Machine-learning estimates for known or invented materials:

When Be₈Hg₄Te₃Se₆S₃ in P4/n is calculated with ML-DFT (r2SCAN), the clamped-ion permittivity ε∞ computed with the r2SCAN functional is 7.2.